# Estimates from a network trained on simulations (not calculations)

compound	symmetry	functional	remark	estimated E_g [eV]
Ba2ZnPoO6	No. 225	ML-DFT (r2SCAN)	-	0.05
Ba5Mg6TiAlGa6	No. 9	ML-DFT (r2SCAN)	-	0.00
Li5Nb2Mn	No. 44	ML-DFT (r2SCAN)	-	0.00
Ti4CrCo3	No. 9	ML-DFT (r2SCAN)	-	0.00
Be2B3N7	No. 189	ML-r²SCAN+rVV10	-	1.54
Ti4SnGeC2	P-6m2	ML-DFT (r2SCAN)	-	0.00
Tm2SnTe	No. 141	ML-DFT (r2SCAN)	4f levels left out	0.00
InThO	No. 150	ML-DFT (r2SCAN)	-	0.00